Estimated by a model fitted to DFT

With ML-HSE06, we obtain for a nearest-neighbor pair of a Mo atom occupying a Ga site and a Cl atom occupying an O site in beta-Ga2O3 [C2/m] (remark: shallow levels aren't counted) a +4/+3 charge-state transition energy above the VBM of 1.02 eV.
Calculations on interstitial O and Fe at a site normally held by Al side by side in α-Al2O3 with ML-HSE06 (remark: shallow levels aren't counted) yield a +1/0 charge-state transition energy above the VBM of 1.38 eV.
With surrogate HSE06, we obtain for a complex of Se substituting for As and Ta substituting for Ga in zinc-blende GaAs (remark: shallow levels aren't counted) a transition level above valence band (+2/+1) of 0.37 eV.
With ML-HSE06, we obtain for the F_N substitutional defect directly beside the Si-on-N substitution in BN [F-43m] (remark: shallow levels aren't counted) a ε(+2/+1) − E_V of 0.64 eV.